# ML estimates for materials that may not exist

We ran ML-DFT-r2SCAN on largely disordered Sb3Mg on amorphous Al2O3 with 4.5 O/nm² between them (remark: a learned potential made the glass; this method failed a lab check) and found that its effective metal work function is 4.51 eV. When crystalline Ni3Hf on amorphous HfO2 is calculated with ML-DFT-r2SCAN (remark: a learned potential made the glass; this method failed a lab check), the effective metal work function is 3.93 eV.